Task: estimate the ML-r2SCAN result for monoclinic In7Si2 in P21/m, #11.
Answer: predicted band-gap energy 0.00 eV

Task: estimate the ML-PBEsol result for the (100) surface of KHf2As4 in P21/m.
Answer: E_vac − EF 2.74 eV

Task: estimate the ML-r²SCAN+rVV10 result for the (110) surface of MgGeTe in F-43m.
Answer: E_vac − EF 4.31 eV

Q: What does ML-r2SCAN give for amorphous Al51La49 oxide (remark: a learned potential made the glass)?
A: The predicted gap with tail states is 4.06 eV.

Task: estimate the ML-r2SCAN result for the (210) surface of cubic Fe3Pt4Cu in P-43m, #215.
Answer: E_vac − EF 4.69 eV

Q: What does ML-r2SCAN give for the (10-14) surface of Mo2ZrC2 in R-3m?
A: The E_vac − EF is 3.72 eV.

Q: What does ML-r²SCAN with HSE06 band edges give for a Bi(i) center in rhombohedral Bi3FeO6 in R-3, #148 (at the defect's most favorable μ limit) (remark: further charges may be stable)?
A: The energy of defect formation with the Fermi level at the gap centre is 2.75 eV.

Q: What does ML-HSE06 + SOC give for InAs0.6875P0.3125/In0.3125Al0.6875Sb on InP(001) (remark: this method failed a lab check)?
A: The hole barrier from InAs0.6875P0.3125 into In0.3125Al0.6875Sb is -0.72 eV.

Q: What does ML-r2SCAN give for Li3In2AlN4 in P-3m1?
A: The shear modulus G is 73 GPa.

Q: What does ML-r2SCAN give for the LaGa2/SiGe (001) metal-semiconductor junction?
A: The γ_int is 0.37 J m⁻².

Q: What does ML-HSE06 + SOC give for the Zn0.875Cd0.125Se/GaP0.1875Sb0.8125 heterojunction, coherently strained to (001)-oriented Zn0.875Cd0.125Se (remark: this method failed a lab check)?
A: The hole barrier from Zn0.875Cd0.125Se into GaP0.1875Sb0.8125 is -1.70 eV.

Q: What does ML-r2SCAN give for the RuB2/Cd2SeTe (001) metal-semiconductor junction?
A: The γ_int is 1.58 J m⁻².

Q: What does ML-HSE06 give for the (010) surface of monoclinic Cs4LiZn2CrO8 in Cc, #9 (from the bulk band edges)?
A: The valence band maximum below the vacuum level is 4.73 eV.

Q: What does ML-r2SCAN give for orthorhombic Ba2Mg3In4 in Cmce, #64?
A: The shear modulus G is 20.1 GPa.

Q: What does ML-r2SCAN give for tetragonal Ti2Ga8Co5Rh5 in P4/mmm, #123?
A: The predicted band-gap energy is 0.00 eV.

Q: What does ML-r²SCAN+rVV10 give for non-crystalline Ge30Se41Si29 (remark: a learned potential made the glass)?
A: The formation energy per atom (E_form) is -0.10 eV/atom.

Task: estimate the ML-r²SCAN+rVV10 with HSE06 band edges result for F-43m ZnSe(110) on R-3c AlF3(10-14).
Answer: hole barrier from ZnSe into AlF3 6.19 eV

Task: estimate the ML-r2SCAN result for amorphous As56Bi27Ga17 oxide (remark: a learned potential made the glass).
Answer: static relative permittivity 13.7

Q: What does ML-r²SCAN+rVV10 give for tetragonal Ba2ZnN2 (101) on an orthorhombic SrH2 (001) substrate, lattice match 4 (remark: this method failed a lab check)?
A: The interfacial work of separation is 0.86 J m⁻².

Q: What does ML-r2SCAN give for cubic SnCaF6 in Fm-3m, #225?
A: The E_f is -3.33 eV/atom.

Q: What does ML-r²SCAN+rVV10 give for non-crystalline S26Sb17Se57 (remark: a learned potential made the glass)?
A: The formation energy per atom (E_form) is 0.01 eV/atom.

Q: What does ML-r2SCAN give for hexagonal Hf3N in P6322, #182?
A: The bulk resistivity at room temperature is 67 μΩ-cm.

Q: What does ML-HSE06 give for trigonal CsLaFeGe6Cl18 in P-31c, #163?
A: The predicted band-gap energy is 3.51 eV.

Task: estimate the ML-r²SCAN+rVV10 result for cubic LaZn (110) on a tetragonal GeO2 (100) substrate (remark: this method failed a lab check).
Answer: interfacial work of separation 2.58 J m⁻²